# Approximate values from a learned model for known or invented materials

ML-r2SCAN+rVV10 predicts that hexagonal Ru(0001)/rhombohedral GeSb2Te4(0001) (remark: this method failed a lab check) has a separation work of 1.82 J/m².

ML-r2SCAN+rVV10 with HSE06 band edges gives the Chevrel-phase Mo3Te4(10-11)/rhombohedral AlF3(01-12) contact (remark: this method failed a lab check) an Ec − EF at the interface of 2.93 eV.

ML-HSE06 predicts that ZnAt4 [P21/c] has an estimated energy band gap of 1.94 eV.

ML-r2SCAN gives hexagonal LiN6 [P6/mmm] an electron-phonon resistivity at 300 K of 38.8 uOhm cm.

ML-r2SCAN gives ZrSc7Te2Se11 [P-1] a shear modulus μ of 22.1 GPa.

ML-r2SCAN+rVV10 gives triclinic At3GeKPd2Te3 [P-1] a hole effective mass of 0.90 m_0.

ML-r2SCAN+rVV10 gives 81SiO2–19Na2O glass (mol%) (remark: a learned potential made the glass) a Young's modulus E of 52.5 GPa.

ML-r2SCAN, quasi-harmonic to first order gives trigonal C3In2Ta2Zr2 [P-3m1] a r²SCAN orientation-averaged coefficient of linear thermal expansion at 300 K of 7.4 10⁻⁶/K.

ML-r2SCAN predicts that trigonal HoO12PRbTa3 [P3m1] (remark: without LO-TO splitting) has a top zone-centre optical mode of 1095 1/cm.

ML-r2SCAN+U gives trigonal Cl3I3InLiU [P-31c] a formation enthalpy of -1.45 eV atom⁻¹.

ML-HSE06 + spin-orbit coupling gives the Cd0.9375Mg0.0625S0.5625Te0.4375/InP interface on a (110) In0.1875Al0.1875Ga0.625As substrate (remark: this method failed a lab check) a valence band offset of the first layer with respect to the second layer of 0.07 eV.

ML-r2SCAN with hybrid band edges gives a-PYO4/monolayer MoSe2 (remark: a learned potential made the glass; this method failed a lab check) a conduction-band offset ΔEc (barrier for electrons) of 2.86 eV.